Surrogate-model predictions

When the hexagonal Re(0001)/orthorhombic Sc2Te3(001) interface is calculated with ML-predicted r²SCAN+rVV10 (remark: this method failed a lab check: work of separation), the work of separation is 1.54 J/m^2.